Surrogate-model predictions

{"formula": "cubic TiIr3(110) on top of trigonal Ni2In3(0001)", "xc": "ML-predicted r²SCAN+rVV10", "work of separation [J/m²]": 3.86}
{"formula": "body-centered cubic W(110) on top of TiAl3-type NbGa3(112)", "xc": "ML-predicted r²SCAN+rVV10", "work of separation [J/m²]": 4.47}
{"formula": "Mg(0001) in contact with Ti-terminated CaTiO3(010)", "xc": "ML-predicted r²SCAN+rVV10", "remark": "this method failed a lab check: a work of adhesion's change between two substrates", "work of separation [J/m²]": 1.19}
{"formula": "fcc Cu(100) on top of hexagonal SrPd5(10-10)", "xc": "ML-predicted r²SCAN+rVV10", "work of separation [J/m²]": 3.36}